Estimates for ideal, clean interfaces

ML-predicted r2SCAN+rVV10 run on Ho(0001) covered by TiSi(001) finished: work of separation = 3.13 J/m^2
ML-predicted r2SCAN+rVV10 run on SnSe2(0001) covered by TaN(11-20) (P-6m2) (remark: this method failed a lab check: work of separation) finished: work of separation = 2.15 J/m^2
ML-predicted r2SCAN+rVV10 run on Rh(001) on a W5Si3-type W5Si3(101) substrate (remark: this method has passed no lab check, and failed one on pairs that react) finished: work of separation = 5.31 J/m^2
ML-predicted r2SCAN+rVV10 run on MgPd(110) covered by TiRu(100) finished: work of separation = 3.13 J/m^2
ML-predicted r2SCAN+rVV10 run on FeSe2(010) covered by FePd(101) (remark: this method failed a lab check: work of separation) finished: work of separation = 2.09 J/m^2
ML-predicted r2SCAN+rVV10 run on Fm-3m MgO(100) on P4/nmm BaHCl(001) finished: work of separation = 0.34 J/m^2
ML-predicted r2SCAN+rVV10 run on Nb2GaC(0001) covered by Al(111) finished: work of separation = 3.9 J/m^2
ML-predicted r2SCAN+rVV10 run on P63/mmc CrSb(0001) on Pbcn W2C(101) finished: work of separation = 3.8 J/m^2
ML-predicted r2SCAN+rVV10 run on Ta2Ni(110) covered by Ru(10-11) finished: work of separation = 6.11 J/m^2
ML-predicted r2SCAN+rVV10 run on Cmcm HfSi2(010) on P4/nmm HfSiS(001) finished: work of separation = 2.3 J/m^2
ML-predicted r2SCAN+rVV10 run on HgPo(110) covered by Nb2GaC(0001) finished: work of separation = 2.95 J/m^2
ML-predicted r2SCAN+rVV10 run on AgInTe2(110) covered by cubic GaN(110) finished: work of separation = 0.95 J/m^2